Machine-learning estimates, not calculations

{"formula": "Pb(111)/Ta2C(0001) (anti-CdI2 type) interface", "xc": "ML-r2SCAN+rVV10", "remark": "this method has passed no lab check, and failed one on pairs that react", "ideal work of separation [J/m²]": 2.69}
{"formula": "Fm-3m Ag(100) on Fdd2 Sr3P4(010)", "xc": "ML-r2SCAN+rVV10", "remark": "this method failed a lab check: work of separation", "ideal work of separation [J/m²]": 1}
{"formula": "P42/mnm V8N(110) on C2/m SrBi2O4(100)", "xc": "ML-r2SCAN+rVV10", "remark": "this method failed a lab check: work of separation", "ideal work of separation [J/m²]": 1.88}
{"formula": "R-3 MnTiO3(01-12)/F-43m GaP(110) junction", "xc": "ML-r2SCAN+rVV10", "ideal work of separation [J/m²]": 0.66}
{"formula": "F-43m ScAuSn(110) on P212121 BeO2H2(001)", "xc": "ML-r2SCAN+rVV10", "ideal work of separation [J/m²]": 0.83}
{"formula": "Co(0001)/RuB2(110) (ruthenium diboride type) interface", "xc": "ML-r2SCAN+rVV10", "remark": "this method has passed no lab check, and failed one on pairs that react", "ideal work of separation [J/m²]": 4.06}
{"formula": "P6/mmm LaCu2(0001)/Fd-3m ZnAl2O4(111) junction", "xc": "ML-r2SCAN+rVV10", "remark": "this method failed a lab check: work of separation", "ideal work of separation [J/m²]": 3.01}
{"formula": "Imm2 Cu2SnTe3(010)/I-43m Pd16S7(110) junction", "xc": "ML-r2SCAN+rVV10", "ideal work of separation [J/m²]": 1.56}